Compound & Symmetry & Case & Method & Remark & Ionization energy [eV] \\
\hline
B$_{4}$SbP$_{3}$ (010) & Pmn2$_{1}$, No. 31 & - & ML-r²SCAN & - & 4.90 \\
Cs$_{4}$VS$_{5}$ (131) & C2/m, No. 12 & - & ML-r²SCAN & - & 3.65 \\
NaLi6SbO6 & R-3m & (10-11) surface & ML-r2SCAN+U+rVV10 & - & 4.47 \\
SrCu$_{2}$PdO$_{4}$ (010) & Ama2, No. 40 & - & ML-r²SCAN & - & 4.05 \\
Y$_{2}$S$_{3}$ (010) & P2$_{1}$/m, No. 11 & - & ML-r²SCAN & - & 5.79 \\
Ba$_{2}$MgAs$_{2}$ (010) & Ibam, No. 72 & - & ML-r2SCAN+rVV10 & - & 2.86 \\
SrZn$_{3}$S$_{4}$ (102) & I$\bar{4}$2m, No. 121 & - & ML-r²SCAN & - & 5.57 \\
GeWO4 & P21/c & (11-1) surface & ML-r2SCAN+U & - & 6.12 \\
TlY$_{5}$S$_{8}$ (100) & C2/m, No. 12 & - & ML-r²SCAN & - & 5.69 \\
La$_{3}$AgO$_{5}$ (11$\bar{2}$0) & R3m, No. 160 & - & ML-r²SCAN & - & 4.13 \\
GaSiSe & R-3m & (0001) surface & ML-r²SCAN & - & 5.55 \\
LiCaAs (001) & Pnma, No. 62 & - & ML-r²SCAN & - & 2.84 \\
TiVAg3O7 & P1 & (100) surface & ML-r²SCAN & - & 6.36 \\
Be3In2Cl12 & P622 & (0001) surface & ML-r²SCAN & - & 7.99 \\
ZnCd$_{2}$Te$_{3}$ (11$\bar{2}$0) & P6$_{3}$mc, No. 186 & - & ML-r²SCAN & - & 5.54 \\
MOF-76 (C$_{9}$H$_{3}$DyO$_{6}$) & - & (001) surface & ML-r²SCAN & 4f levels left out & 6.53 \\
Zn2HgS3 & Fdd2 & (100) surface & ML-DFT-LDA & - & 6.16 \\
CaAl4O7 & P-1 & (01-1) surface & ML-r²SCAN & - & 6.55 \\
BeAl$_{2}$Se$_{4}$ (0001) & P$\bar{3}$m1, No. 164 & - & ML-r2SCAN+rVV10 & - & 4.96 \\
Bi3AlO6 & Cmc21 & (110) surface & ML-r²SCAN & - & 5.58 \\
Zr2SnO6 & P42/mnm & (101) surface & ML-r2SCAN+rVV10 & - & 7.34 \\
TaCO$_{4}$ (20$\bar{1}$) & C2/m, No. 12 & - & ML-r²SCAN & - & 7.46 \\
Na$_{2}$PbO$_{2}$ (001) & P$\bar{1}$, No. 2 & - & ML-r2SCAN+rVV10 & - & 4.15 \\
Lu$_{2}$Se$_{2}$S (001) & Immm, No. 71 & - & ML-r²SCAN & - & 5.95 \\
Si$_{3}$ON$_{4}$ (110) & I4/mmm, No. 139 & - & ML-r2SCAN+rVV10 & - & 6.32 \\
Ag$_{2}$GeO$_{3}$ (13$\bar{3}$) & C2/c, No. 15 & - & ML-r²SCAN & - & 5.98 \\
BeAlAsSe & I212121 & (102) surface & ML-r²SCAN & - & 5.73 \\
Ti$_{6}$Pb$_{7}$O$_{26}$ (001) & P$\bar{4}$2$_{1}$m, No. 113 & - & ML-r²SCAN & - & 7.19 \\
Ba$_{2}$CuScO$_{4}$ (100) & P4/mmm, No. 123 & - & ML-r²SCAN & - & 3.35 \\
AlGaAs2 & I-42d & (101) surface & ML-r²SCAN & - & 5.18 \\
FeAsSe (101) & P2$_{1}$, No. 4 & - & ML-r²SCAN & - & 5.07 \\
Na$_{2}$CeTeO$_{6}$ (0001) & R$\bar{3}$, No. 148 & - & ML-r²SCAN & - & 5.13 \\